Estimates for ideal, clean interfaces

Crystal; Functional; Remark; Result
Pm-3m ScRh3(111) on Fm-3m LaMg3(111); surrogate r2SCAN+rVV10; -; separation work 3.43 J/m^2
Fd-3m LiZn(111) on Imm2 Cu2SnTe3(121); surrogate r2SCAN+rVV10; -; separation work 1.41 J/m^2
MgAl2O4(100) on a KMgF3(100) substrate; surrogate r2SCAN+rVV10; -; separation work 1.25 J/m^2
P4/nmm HfSiS(001) on F-43m ZnSe(100); surrogate r2SCAN+rVV10; this method failed a lab check: work of separation; separation work 0.31 J/m^2
Ti3AlC(110) on a PdGa(100) substrate; surrogate r2SCAN+rVV10; -; separation work 3.48 J/m^2
YSF(10-10) on a Bi2O2Se(103) substrate; surrogate r2SCAN+rVV10; -; separation work 0.51 J/m^2
Cmcm YGe(111) on Fm-3m Au(111); surrogate r2SCAN+rVV10; -; separation work 2.18 J/m^2
MgB2(10-11) on a PrCd(110) substrate; surrogate r2SCAN+rVV10; -; separation work 2.08 J/m^2
NdZn(110) on a LuRh2(110) substrate; surrogate r2SCAN+rVV10; -; separation work 3.44 J/m^2
Os(0001) on TiB(210) (FeB type); surrogate r2SCAN+rVV10; this method has passed no lab check, and failed one on pairs that react; ideal work of separation (W_sep) 5.82 J/m^2
ScGe(010) on a NiMnSb(111) substrate; surrogate r2SCAN+rVV10; -; separation work 2.51 J/m^2
CuPN2(101) on a BiOI(001) substrate; surrogate r2SCAN+rVV10; -; separation work 0.42 J/m^2
Cd(0001) on a TbZn(111) substrate; surrogate r2SCAN+rVV10; -; separation work 1.9 J/m^2
TbMg(110) on a Pd4S(110) substrate; surrogate r2SCAN+rVV10; -; separation work 3.99 J/m^2
I41md NbP(001) on P4/mmm CoPt(001); surrogate r2SCAN+rVV10; -; separation work 4.23 J/m^2
Pd13Te3(111) on an YPt2(111) substrate; surrogate r2SCAN+rVV10; -; separation work 4.06 J/m^2
Cmcm CaTi2O4(010) on Pnma LaYO3(110); surrogate r2SCAN+rVV10; this method failed a lab check: work of separation; separation work 2.11 J/m^2
PdCoO2(01-12) on a TlBr(110) substrate; surrogate r2SCAN+rVV10; this method failed a lab check: work of separation; separation work 0.7 J/m^2
Cu(001) on Ca-terminated CaSnO3(010) (orthorhombic perovskite type); surrogate r2SCAN+rVV10; this method failed a lab check: a work of adhesion's change between two substrates; ideal work of separation (W_sep) 1.11 J/m^2
Hf3AlN(001) on a NdCd(110) substrate; surrogate r2SCAN+rVV10; -; separation work 2.53 J/m^2
Pm-3m NbIr3(100) on Pm-3n Nb3Au(100); surrogate r2SCAN+rVV10; -; separation work 5.16 J/m^2
TaSi2(10-10) on a PtIn2(111) substrate; surrogate r2SCAN+rVV10; -; separation work 2.07 J/m^2
R-3m TlErS2(0001) on R-3m TlSbTe2(0001); surrogate r2SCAN+rVV10; -; separation work 0.34 J/m^2
P63/mmc Ta3AlC2(0001) on Fm-3m ScSb(100); surrogate r2SCAN+rVV10; -; separation work 2.78 J/m^2
IrO2(100) on a TmIn3(110) substrate; surrogate r2SCAN+rVV10; -; separation work 3.93 J/m^2
ZrTe(10-11) on a PbS(110) substrate; surrogate r2SCAN+rVV10; this method failed a lab check: work of separation; separation work 1.56 J/m^2
Rh(001) on N-terminated Ta2N(−12−11) (ε-Fe2N type); surrogate r2SCAN+rVV10; this method has passed no lab check, and failed one on pairs that react; ideal work of separation (W_sep) 4.87 J/m^2
Fd-3m Si(110) on R-3 CaPtF6(01-12); surrogate r2SCAN+rVV10; -; separation work 2.34 J/m^2
ThRh3(111) on a RbAgO(101) substrate; surrogate r2SCAN+rVV10; this method failed a lab check: work of separation; separation work 1.54 J/m^2
Fddd TiGe2(111) on Pmn21 Cu2MgSiS4(010); surrogate r2SCAN+rVV10; this method failed a lab check: work of separation; separation work 0.46 J/m^2
Ir(001) on Ta2Si(101) (CuAl2 type); surrogate r2SCAN+rVV10; this method has passed no lab check, and failed one on pairs that react; ideal work of separation (W_sep) 5.81 J/m^2
TiH2(101) on a BeO(0001)B substrate; surrogate r2SCAN+rVV10; this method failed a lab check: work of separation; separation work 0.85 J/m^2